Approximate values: calculated results with some random noise added.

We consider a defect pair of C incorporated on the O sublattice and Ga incorporated on the Hf sublattice in ordered Hf0.5Zr0.5O2 (Pc, No. 7, modeled as an ordered alloy), for which the approximate PBE0 binding energy (positive if they attract) (C_O(+2) + Ga_Hf(-1) → C_O–Ga_Hf(+1)) is about 2.4 eV.
Approximate HSE06 (Ansatz, unrelaxed, k points: 2, spin orbit: False) puts the segregation energy from the bulk for tin incorporated interstitially in an amorphous Ti0.50Si0.50 film contacting Si (site 1 of sample 23, with 4 titanium and 5 silicon neighbors) at about 0.7 eV.
The approximate r2SCAN value of the migration barrier (along [1 0 1]) for Fe migration by the interstitial mechanism in ZrO2 (P21/c, monoclinic, charge +3, unpaired electrons: 3) (remark: If the spin changes on the way, to 5 unpaired electrons, the barrier in r2SCAN could be as low as 2.87 eV; If the spin changes on the way, to 5 unpaired electrons, the barrier in HSE06 could be as low as 2.59 eV) is 2.9 eV.
Applied to substitutional In on Si site 3 of plane 2, with 4 Si nearest neighbors, in sample 21 of an amorphous Ti0.50Si0.50 contact to Si, approximate r²SCAN (VASP, relaxed, spin orbit: False) gives the segregation energy from the bulk as -0.70 eV.
The approximate r²SCAN+rVV10 with HSE06 band edges number for the conduction offset (film less substrate) of P-3m1 Ba5Ta4O15(0001) on P-3m1 Mg3Nb6O11(0001) is about -0.77 eV.
For a system consisting of a defect pair of C incorporated on the Si sublattice and Hf incorporated on the Si sublattice in beta-Si3N4 (P63/m, No. 176), the approximate HSE06 binding energy (positive if they attract) (Fermi level at mid-gap) is 0.73 eV.
What does approximate r2SCAN give for the metastable transition level above valence band (-3/-4) of a defect pair of Ti incorporated on the Zr sublattice and a vacant Zr site in monoclinic ZrO2 (P21/c, No. 14) (remark: Ti_Zr–v_Zr can rearrange into a lower defect)? about 0.8 eV.
Checked the approximate r2SCAN migration barrier (in all three dimensions) for vacancy-mediated Cu diffusion on the Zn sublattice in zinc-blende ZnS (F-43m, No. 216, q=-2, unpaired electrons: 1) and got 0.94 eV.
Using approximate HSE06, we find that the partition energy (inside In0.5Al0.5As less inside InP) for interstitial F at the In0.5Al0.5As/InP(001) interface (1.43·10¹⁴ at./cm²) is -0.7 eV.
Entry for Be migration by the vacancy mechanism in GaSb (F-43m, zinc-blende, on Ga's site, paired with a vacancy of Ga, charge -4) (remark: The guest and the vacancy have formal charges of one sign, so they may repel, and be kept together only by the definition): approximate r2SCAN top of the highest hop in which the guest moves = about 2.2 eV.
We consider a defect pair of Ca incorporated on the Hf sublattice and Ca incorporated on the Hf sublattice in monoclinic HfO2 (P21/c, No. 14) (remark: the host may rearrange around Ca_Hf–Ca_Hf(-2); the host may rearrange around Ca_Hf(0)), for which the approximate PBE0 binding energy (positive if they attract) (Ca_Hf(-2) + Ca_Hf(0) → Ca_Hf–Ca_Hf(-2)) is 0.8 eV.
The short answer is that the approximate HSE06 transition level below conduction band (-1/-2) for a defect pair of Al incorporated on the Si sublattice and N incorporated on the O sublattice in ZrSiO4 (I41/amd, No. 141) is about 3.6 eV.
For the activation energy of diffusion of vacancy-mediated Ti diffusion on the Nb sublattice in bcc Nb (Im-3m, No. 229), approximate r2SCAN yields about 3.12 eV.
